Estimates for ideal, clean interfaces

Fm-3m Pd (100) grown on Pm-3m MgAg (110)
functional: estimated r2SCAN+rVV10
W_sep: 3.8 J/m²